Machine-learning estimates, not calculations

We ran ML-estimated r2SCAN+rVV10 on Fm-3m Co2MnSi(111) on P2/c YTaO4(010) (remark: this method failed a lab check: work of separation) and found that its ideal work of separation is 1.44 J/m2. When a fluorite-type PrH2(110)/orthorhombic YFeO3(001) junction is calculated with ML-estimated r2SCAN+rVV10 (remark: this method failed a lab check: work of separation), the ideal work of separation is 2.25 J/m2. When P42/mnm TaO2(110) on P63/mmc Ti2GaN(0001) is calculated with ML-estimated r2SCAN+rVV10, the ideal work of separation is 3.69 J/m2. We ran ML-estimated r2SCAN+rVV10 on a rock-salt TbTe(100)/cubic NbO(100) junction and found that its ideal work of separation is 2.19 J/m2.